Q: What does ML-r²SCAN+rVV10 give for AuCuPd4 (P4/mmm, No. 123)?
A: The estimated bandgap is 0.00 eV.

Q: What does ML-DFT-r2SCAN give for Mn3V5CrAs8Os3 (R3m, No. 160)?
A: The resistivity ρ at 300 K is 116 μΩ-cm.

Task: estimate the ML-r²SCAN+rVV10 with HSE06 band edges result for the point defect Cl_{Te} in TeO2 (tellurium dioxide) (C2/c, No. 15) (remark: further charges may be stable).
Answer: E(+/0) - E_VBM 1.22 eV

Q: What does ML-DFT-r2SCAN give for Ba2SiO4 (Fddd)?
A: The m_h* is 3.5 m₀.